Estimated by a model fitted to DFT

bcc V(111)/hexagonal InN(0001)B interface / ML-estimated r2SCAN+rVV10 (remark: this method failed a lab check: work of separation) / work of separation: 5.4 J/m^2
1T-PdTe2(0001)/hexagonal WS2(0001) interface / ML-estimated r2SCAN+rVV10 (remark: this method failed a lab check: work of separation) / work of separation: 0.3 J/m^2
Pm-3m YPt3(100) on Fm-3m CsF(110) / ML-estimated r2SCAN+rVV10 (remark: this method failed a lab check: work of separation) / work of separation: 1 J/m^2
tetragonal V3B2(201)/tetragonal MnGa(001) interface / ML-estimated r2SCAN+rVV10 / work of separation: 4.5 J/m^2
orthorhombic W2C(010)/rhombohedral LiPb(11-20) interface / ML-estimated r2SCAN+rVV10 / work of separation: 2.5 J/m^2
Ce(111)/NiGe(210) (MnP type) / ML-estimated r2SCAN+rVV10 (remark: this method has passed no lab check, and failed one on pairs that react) / work of separation: 3 J/m^2
Na(110)/TiSi(210) (FeB type) / ML-estimated r2SCAN+rVV10 (remark: this method has passed no lab check, and failed one on pairs that react) / work of separation: 1.1 J/m^2
fcc Co(110)/rhombohedral Ba3Nb2O8(0001) interface / ML-estimated r2SCAN+rVV10 (remark: this method failed a lab check: work of separation) / work of separation: 0.3 J/m^2
trigonal Zr5Te6(11-20)/cubic Mo3Ga(100) interface / ML-estimated r2SCAN+rVV10 / work of separation: 3 J/m^2
α-V2C(010)/cubic Ag2O(110) interface / ML-estimated r2SCAN+rVV10 (remark: this method failed a lab check: work of separation) / work of separation: 4.6 J/m^2
P63/mmc Ti2AlN(0001) on I4/mcm Hf2Ge(101) / ML-estimated r2SCAN+rVV10 / work of separation: 3.8 J/m^2
tetragonal Mo3B2(100)/cubic LaMg2(111) interface / ML-estimated r2SCAN+rVV10 / work of separation: 3.1 J/m^2
orthorhombic BaPd(010)/monoclinic MgV2O6(001) interface / ML-estimated r2SCAN+rVV10 (remark: this method failed a lab check: work of separation) / work of separation: 1.4 J/m^2
Ag(001)/Nb2C(01−11) (anti-CdI2 type) / ML-estimated r2SCAN+rVV10 (remark: this method has passed no lab check, and failed one on pairs that react) / work of separation: 2.4 J/m^2
Y(0001)/B-terminated MoB2(0001) (rhombohedral MoB2 type) / ML-estimated r2SCAN+rVV10 (remark: this method has passed no lab check, and failed one on pairs that react) / work of separation: 4.5 J/m^2
orthorhombic Zn2SnO4(101) [spinel (111)]/β-Ba2TiO4(010) interface / ML-estimated r2SCAN+rVV10 / work of separation: 1.8 J/m^2
hexagonal Zr5Si3(10-10)/cubic ZrRu(110) interface / ML-estimated r2SCAN+rVV10 / work of separation: 4.3 J/m^2
tetragonal Cr5B3(101)/orthorhombic SrBi2Ta2O9(100) interface / ML-estimated r2SCAN+rVV10 (remark: this method failed a lab check: work of separation) / work of separation: 3.4 J/m^2
monoclinic ZrTe3(10-1)/hexagonal Nb3S4(10-10) interface / ML-estimated r2SCAN+rVV10 / work of separation: 1.3 J/m^2
tetragonal WSi2(001)/wolframite InNbO4(010) interface / ML-estimated r2SCAN+rVV10 (remark: this method failed a lab check: work of separation) / work of separation: 2.1 J/m^2
orthorhombic V3B4(001)/α-MoB(001) interface / ML-estimated r2SCAN+rVV10 / work of separation: 5.8 J/m^2
R-3m PdCoO2(0001) on I-42d AgGaTe2(101) / ML-estimated r2SCAN+rVV10 (remark: this method failed a lab check: work of separation) / work of separation: 2.7 J/m^2
cubic ScAl3(111)/hexagonal MoN(11-20) interface / ML-estimated r2SCAN+rVV10 / work of separation: 3.6 J/m^2
hexagonal Zr(0001)/tetragonal SnO2(101) interface / ML-estimated r2SCAN+rVV10 (remark: this method failed a lab check: work of separation) / work of separation: 6.1 J/m^2
TiN(001)/Nb-terminated NbB2(0001) (aluminium diboride type) / ML-estimated r2SCAN+rVV10 (remark: this method has passed no lab check, and failed one on pairs that react) / work of separation: 3 J/m^2
cubic YPd3(110)/tetragonal CuInS2(103) interface / ML-estimated r2SCAN+rVV10 (remark: this method failed a lab check: work of separation) / work of separation: 2.2 J/m^2
hexagonal AlN(10-10)/rhombohedral CuInO2(01-12) interface / ML-estimated r2SCAN+rVV10 / work of separation: 1.7 J/m^2
tetragonal PdHg(101)/monoclinic In6S7(001) interface / ML-estimated r2SCAN+rVV10 (remark: this method failed a lab check: work of separation) / work of separation: 0.6 J/m^2
trirutile Bi2MgO6(100)/trigonal CdAs2O6(10-10) interface / ML-estimated r2SCAN+rVV10 / work of separation: 1.6 J/m^2
rhombohedral RbLaO2(10-14)/orthorhombic BaSiN2(010) interface / ML-estimated r2SCAN+rVV10 / work of separation: 0.5 J/m^2
cubic SrMg(110)/cubic InSb(110) interface / ML-estimated r2SCAN+rVV10 (remark: this method failed a lab check: work of separation) / work of separation: 1.3 J/m^2
fcc Au(110)/hexagonal Tc(10-11) interface / ML-estimated r2SCAN+rVV10 / work of separation: 3.5 J/m^2